Estimated by a model fitted to DFT

| Formula | Method | Remark | Work of separation W_sep [J m⁻²] |
|---|---|---|---|
| cubic Ag(110) grown on cubic Nb3Ge(100) | ML-predicted r²SCAN+rVV10 | - | 2.74 |
| tetragonal LaOF(100) grown on cubic ZnAl2S4(110) | ML-predicted r²SCAN+rVV10 | - | 1.08 |
| cubic YRh2(100) grown on orthorhombic CrB(010) | ML-predicted r²SCAN+rVV10 | - | 3.7 |
| rhombohedral B(01-12) grown on cubic Ca3BiN(100) | ML-predicted r²SCAN+rVV10 | - | 2.08 |
| cubic TiTc(100) grown on cubic KCl(110) | ML-predicted r²SCAN+rVV10 | this method failed a lab check: work of separation | 0.54 |
| cubic NbIr3(110) grown on cubic SrTl(100) | ML-predicted r²SCAN+rVV10 | - | 3.28 |
| cubic Fe(100) grown on trigonal Sm2O2Se(01-11) | ML-predicted r²SCAN+rVV10 | this method failed a lab check: work of separation | 1.74 |
| cubic HoMg(110) grown on tetragonal Gd2BiO2(103) | ML-predicted r²SCAN+rVV10 | - | 1.88 |
| rhombohedral Ni3S2(01-12) grown on tetragonal ZnSnAs2(110) | ML-predicted r²SCAN+rVV10 | this method failed a lab check: work of separation | 1.27 |
| Im-3m Nb(111) on P-3m1 TiSe2(0001) | ML-predicted r²SCAN+rVV10 | - | 2.29 |
| P6/mmm ZrB2(10-11) on P63/mcm Nb5N6(0001) | ML-predicted r²SCAN+rVV10 | - | 2.73 |
| P63/mmc Zr(10-11) on I4/mcm TiSb2(110) | ML-predicted r²SCAN+rVV10 | - | 3.4 |
| Pnma Co2Si(100) on I4/mcm Fe2B(001) | ML-predicted r²SCAN+rVV10 | - | 4.86 |
| cubic Ti3AlC(100) grown on cubic NbN(100) | ML-predicted r²SCAN+rVV10 | - | 2.88 |
| ZrSiO4(100) covered by Ti(0001) | ML-predicted r²SCAN+rVV10 | this method failed a lab check: a work of adhesion's change between two substrates | 2.11 |
| P6/mmm LaCu2(0001) on Fm-3m CoSi2(110) | ML-predicted r²SCAN+rVV10 | - | 2.96 |